# Predictions of a model fitted to DFT for materials that may not exist

Formula; Method; Remark; Schottky barrier height for electrons [eV]
Nb3Au2 on GaN(000-1); ML-r2SCAN with HSE06 band edges; this method failed a lab check; 1.02
AuGa contact on GaAs(110); ML-r2SCAN with HSE06 band edges; this method failed a lab check; 0.84
FeGe contact on 4H-SiC(0001); ML-r2SCAN with HSE06 band edges; this method failed a lab check; 1.14
IrSi contact on ZnO(101̄0); ML-r2SCAN with HSE06 band edges; this method failed a lab check; -0.06
CoZn13 on GaN(0001); ML-r2SCAN with HSE06 band edges; this method failed a lab check; 1.07
MgEr on ZnO(0001); ML-r2SCAN with HSE06 band edges; "this method failed a lab check; 4f levels left out"; -0.07
Pd₂B contact on CdZnTe₂(001); ML-r2SCAN with HSE06 band edges; this method failed a lab check; 0.73
YTe contact on AlN(0001); ML-r2SCAN with HSE06 band edges; this method failed a lab check; 1.15
ScRh₃ contact on β-Ga₂O₃(100); ML-r2SCAN with HSE06 band edges; this method failed a lab check; 0.23
CrB contact on c-BN(001); ML-r2SCAN with HSE06 band edges; this method failed a lab check; 3.08
HfZn₂ contact on CdZnTe₂(110); ML-r2SCAN with HSE06 band edges; this method failed a lab check; 0.48
Ti₂In₅ contact on GaAs(110); ML-r2SCAN with HSE06 band edges; this method failed a lab check; 0.61
NiAs₂ contact on 4H-SiC(0001̄); ML-r2SCAN with HSE06 band edges; this method failed a lab check; 1.41
YRh₂ contact on Ge(111); ML-r2SCAN with HSE06 band edges; this method failed a lab check; 0.47
TaAl3 on Si(110); ML-r2SCAN with HSE06 band edges; this method failed a lab check; 0.45
Ta3Sn on H-terminated diamond(001); ML-r2SCAN with HSE06 band edges; this method failed a lab check; 4.91